Estimated by a model fitted to DFT

| Crystal | Method | Remark | Result |
|---|---|---|---|
| VB₂(10-12) [P6/mmm] grown on GeTe(111) [Fm-3m] | estimated r²SCAN+rVV10 | this method failed a lab check: work of separation | work of interfacial separation 2.4 J/m2 |
| Zr₃O(10-11) [R-3c] grown on Zn(0001) [P6₃/mmc] | estimated r²SCAN+rVV10 | - | work of interfacial separation 2.7 J/m2 |
| HfTe₃(001) [P2₁/m] grown on Co₂MnAl(100) [Fm-3m] | estimated r²SCAN+rVV10 | - | work of interfacial separation 1.8 J/m2 |
| RuSb₂(110) [Pnnm] grown on Ga₂AsP(100) [P-4m2] [zincblende (110)] | estimated r²SCAN+rVV10 | - | work of interfacial separation 0.8 J/m2 |
| K₂PtCl₄(001) [P4/mmm] grown on Cs₂PtCl₆(100) [Fm-3m] | estimated r²SCAN+rVV10 | - | work of interfacial separation 0.5 J/m2 |
| Im-3m K(110) on Pm-3m MgAu(100) | estimated r²SCAN+rVV10 | - | work of interfacial separation 1.2 J/m2 |
| film of Sr(111) on Sc-ended ScB₂(0001) (aluminium diboride structure) | estimated r²SCAN+rVV10 | this method has passed no lab check, and failed one on pairs that react | work of separation (WoS) 1.4 J/m2 |
| Tl(0001) on In2O3(01−12) (corundum structure) | estimated r²SCAN+rVV10 | this method failed a lab check: a work of adhesion's change between two substrates | work of separation (WoS) 0.9 J/m2 |